orthorhombic intermetallic YAl₂Co₂Ni₁₀(101) slab [Ibam] by an ML model of the study of adsorption in HSE06 (starting from r2SCAN's structures) → E_ads of CH₃ (HSE06) 0.19 eV
rhombohedral Mg₂Cr₃Ge (magnesium chromium germanide) [R3̄m], (0001) surface by an ML model of the study of adsorption in HSE06+D4 (starting from r2SCAN's structures) → ΔE_ads of Cl (HSE06-D4) -2.20 eV
orthorhombic intermetallic FePt₄Cu₃(011) slab [Pmma] by an ML model of the study of adsorption in HSE06+D4 (starting from r2SCAN's structures) → CO adsorption energy (HSE06+D4) -1.96 eV
CuPd3B3 [R-3], (0001) surface by ML-RPBE → DFT-RPBE H₂O adsorption energy -0.27 eV
tetragonal Hf₅Sb₄ (hafnium antimonide) [I4/m], (310) surface by an ML model of the study of adsorption in HSE06+D4 (starting from r2SCAN's structures) → ΔE_ads of H (HSE06-D4) -0.76 eV
hexagonal Nb₄B₆MoC₂(101̄2) slab [P6̄m2] by an ML model of the study of adsorption in HSE06+D4 (starting from r2SCAN's structures) → ΔE_ads of O (HSE06-D4) -1.83 eV
monoclinic Mg₂ScSe₃ (magnesium scandium selenide) [C2/m], (001) surface by ML-RPBE → ΔE_O (RPBE) -1.24 eV
cubic intermetallic HfTaCo₄(111) slab [F4̄3m] by an ML model of the study of adsorption in HSE06+D4 (starting from r2SCAN's structures) → CH₃ adsorption energy (HSE06+D4) -0.26 eV